ML-HSE06 + spin-orbit coupling gives the Si0.125Ge0.875/Si0.8125Ge0.1875 interface, strained to Si0.75Ge0.25 (001) (remark: this method failed a lab check) a conduction band step from the first layer to the second layer of -0.34 eV.